{"compound": "P4/mbm YB4(100) on P63/mmc YSF(0001), fit 2", "method": "ML-r2SCAN+rVV10 with HSE06 band edges", "remark": "this method failed a lab check", "n-type Schottky barrier [eV]": 0.53}
{"compound": "AlGaAs₂(110)–HfNi₂Si₂ interface", "method": "ML-r2SCAN", "energy per unit interface area [J m-2]": 1.23}
{"compound": "a-Al₂O₃ covered by largely disordered Cd₃Ca, with 7 interfacial O atoms per nm²", "method": "ML-r2SCAN", "remark": "a learned potential made the glass; this method failed a lab check", "gate electrode EWF [eV]": 4.28}
{"compound": "LiPaUO₆ (lithium protactinium uranium oxide)", "space_group": "P3₁12, trigonal", "method": "ML-HSE06", "predicted bandgap energy [eV]": 3.60}